# Surrogate-model predictions for real and hypothetical materials (not simulated directly)

We ran ML-r2SCAN on BaAg9Zn3 (space group C2/m, monoclinic) and found that its elastic constant C13 is 58 GPa. We ran ML-r2SCAN on PtSiCr (space group Pbca, orthorhombic) and found that its elastic constant C13 is 102 GPa. When C8H7NO6 (space group P21/m, monoclinic) is calculated with ML-r²SCAN+rVV10, the elastic constant C13 is 16 GPa. We ran ML-r²SCAN+U+rVV10 on Mn(OLa)N (space group Pnma, orthorhombic) and found that its elastic constant C13 is 76 GPa. We ran ML-r2SCAN on La7SnSb8Pd8 (space group Cmcm, orthorhombic) and found that its elastic constant C13 is 65 GPa. When Ti2Ag2Ge2O9 (space group C2/m) is calculated with ML-r2SCAN, the elastic constant C13 is 79 GPa. We ran ML-r²SCAN+U on MgNiB8O14 (space group Amm2, orthorhombic) and found that its elastic constant C13 is 116 GPa. When RbBaVSe4 (space group Pnma, orthorhombic) is calculated with ML-r2SCAN, the elastic constant C13 is 15 GPa.